ML estimates for materials that may not exist (not calculations)

Q: What does ML-r2SCAN meta-GGA give for Ce2Mg4Sb2Pd3 [P3m1]?
A: The g(E_F) is 0.29 per eV per atom.